Estimates for ideal, clean interfaces

Task: estimate the ML-predicted r2SCAN+rVV10 result for the Pb(111) (Fm-3m)/CoSi(110) (P213) interface.
Answer: ideal work of separation 1.59 J m⁻²

Q: What does ML-predicted r2SCAN+rVV10 give for P-3m1 TiTe2(0001) on Im-3m Li(110)?
A: The ideal work of separation is 1.52 J m⁻².

Q: What does ML-predicted r2SCAN+rVV10 give for the SiC2N4(100) (Pn-3m)/RbCl(110) (Fm-3m) interface?
A: The ideal work of separation is 0.62 J m⁻².

Task: estimate the ML-predicted r2SCAN+rVV10 result for the Pt2Ge3(201) (Pnma)/AuSn4(010) (Ccce) interface.
Answer: ideal work of separation 1.33 J m⁻²